Machine-learning estimates, not calculations

According to surrogate r2SCAN+rVV10, a marcasite-type CuSe2 (001)/hexagonal Pt2Ge (10-11) junction has a W_sep of 1.52 J m⁻².
At the surrogate r2SCAN+rVV10 level, an orthorhombic BaAg2 (011)/cubic KCl (100) junction (remark: this method failed a lab check: work of separation) shows a W_sep of 0.39 J m⁻².
According to surrogate r2SCAN+rVV10, a tetragonal CoPt (001)/hexagonal LaSeF (10-10) junction (remark: this method failed a lab check: work of separation) has a W_sep of 0.57 J m⁻².
At the surrogate r2SCAN+rVV10 level, a L21 Co2FeGa (100)/L10 NbIr (110) junction shows a W_sep of 5.56 J m⁻².
According to surrogate r2SCAN+rVV10, a tetragonal FePt (101)/hexagonal SrPd5 (11-21) junction has a W_sep of 2.86 J m⁻².
At the surrogate r2SCAN+rVV10 level, P63/mmc Mo2GaC(10-12) on P-6m2 TaN(10-10) shows a W_sep of 2.33 J m⁻².
According to surrogate r2SCAN+rVV10, an orthorhombic V3B4 (001)/orthorhombic Na3AgO2 (110) junction (remark: this method failed a lab check: work of separation) has a W_sep of 1.73 J m⁻².
According to surrogate r2SCAN+rVV10, a cubic YB12 (100)/orthorhombic Ca2Sn (001) junction (remark: this method failed a lab check: work of separation) has a W_sep of 1.9 J m⁻².
According to surrogate r2SCAN+rVV10, a cubic ZrRh3 (100)/orthorhombic FeP2 (010) junction (remark: this method failed a lab check: work of separation) has a W_sep of 3.91 J m⁻².
According to surrogate r2SCAN+rVV10, a tetragonal Ta2Ni (110)/TaN (11-20) (P-6m2) junction has a W_sep of 4.78 J m⁻².
At the surrogate r2SCAN+rVV10 level, an orthorhombic TlF3 (101)/tetragonal CuAlSe2 (101) junction shows a W_sep of 1.37 J m⁻².
At the surrogate r2SCAN+rVV10 level, a trigonal Co2AlSi2 (0001)/triclinic Bi4O7 (010) junction (remark: this method failed a lab check: work of separation) shows a W_sep of 1.65 J m⁻².
According to surrogate r2SCAN+rVV10, La (001)/ε-TaN-type TaN (11−20) (remark: this method has passed no lab check, and failed one on pairs that react) has a W_sep of 2.6 J m⁻².
According to surrogate r2SCAN+rVV10, a rhombohedral PdCoO2 (0001)/cubic La (100) junction has a W_sep of 5.39 J m⁻².
At the surrogate r2SCAN+rVV10 level, a NaTl-type LiGa (111)/trigonal BaMg2P2 (0001) junction (remark: this method failed a lab check: work of separation) shows a W_sep of 1.3 J m⁻².
At the surrogate r2SCAN+rVV10 level, Fm-3m ThGe(100) on P63mc BeO(10-10) (remark: this method failed a lab check: work of separation) shows a W_sep of 1.33 J m⁻².
According to surrogate r2SCAN+rVV10, Y (0001)/NbB (010) (remark: this method has passed no lab check, and failed one on pairs that react) has a W_sep of 3.35 J m⁻².
At the surrogate r2SCAN+rVV10 level, a face-centered cubic Ag (111)/chalcopyrite AgInTe2 (110) junction (remark: this method failed a lab check: work of separation) shows a W_sep of 0.99 J m⁻².
According to surrogate r2SCAN+rVV10, a tetragonal SrNb4O6 (001)/cubic Ag2O (100) junction (remark: this method failed a lab check: work of separation) has a W_sep of 2.05 J m⁻².
According to surrogate r2SCAN+rVV10, a cubic ZrC (100)/rhombohedral Ba2BiSbO6 (11-20) junction (remark: this method failed a lab check: work of separation) has a W_sep of 1.71 J m⁻².
According to surrogate r2SCAN+rVV10, a hcp Os (10-10)/hexagonal CrSb (10-10) junction has a W_sep of 3.68 J m⁻².
At the surrogate r2SCAN+rVV10 level, an α-Ta (100)/D8m V5Si3 (100) junction shows a W_sep of 5.74 J m⁻².
According to surrogate r2SCAN+rVV10, Fd-3m YPt2(100) on Cmcm YGe3(010) has a W_sep of 3.09 J m⁻².
At the surrogate r2SCAN+rVV10 level, a tetragonal YB4 (110)/fcc Pt (100) junction shows a W_sep of 4.76 J m⁻².
According to surrogate r2SCAN+rVV10, Bi (0001)/BeAl2O4 (101) (remark: this method failed a lab check: a work of adhesion's change between two substrates) has a W_sep of 0.46 J m⁻².
At the surrogate r2SCAN+rVV10 level, P6/mmm TaB2(0001) on P63/mmc BN(0001) (remark: this method failed a lab check: work of separation) shows a W_sep of 0.51 J m⁻².
According to surrogate r2SCAN+rVV10, a tetragonal NbAs (001)/orthorhombic HfSi (210) junction has a W_sep of 3.62 J m⁻².
At the surrogate r2SCAN+rVV10 level, a trigonal Nd2O2S (0001)/hexagonal CdS (10-10) junction shows a W_sep of 0.92 J m⁻².
At the surrogate r2SCAN+rVV10 level, an orthorhombic Ru2Si (100)/cubic Cu3TaS4 (110) junction (remark: this method failed a lab check: work of separation) shows a W_sep of 2.12 J m⁻².
At the surrogate r2SCAN+rVV10 level, a tetragonal CoSn2 (110)/hexagonal ZrB2 (10-11) junction shows a W_sep of 2.23 J m⁻².
At the surrogate r2SCAN+rVV10 level, Ir (111)/Nb-ended Nb2AlC (0001) (remark: this method has passed no lab check, and failed one on pairs that react) shows a W_sep of 6.22 J m⁻².
According to surrogate r2SCAN+rVV10, a cubic SrMg (100)/hexagonal AlN (10-10) junction (remark: this method failed a lab check: work of separation) has a W_sep of 1.62 J m⁻².